Learned estimates of DFT results.

[ML-r²SCAN] V4In3GaPd12 [R3m, #160]: elastic constant C13 = 106 GPa